These calculated values have been blurred a little, so none is exact

monoclinic HfO2, Mg on Hf's site next to S on O's site by approximate HSE06 (remark: Mg_Hf–S_O(+6) may not be converged; the host may rearrange around S_O(+6); S_O(+6) may not be converged) -> fixed-charge binding energy (q = +6) 3.32 eV
monoclinic ZrO2, Ca_Zr-Cl_O pair by approximate HSE06 (remark: the host may rearrange around Ca_Zr(0)) -> binding energy (positive if they attract) (between neutral defects) 3.95 eV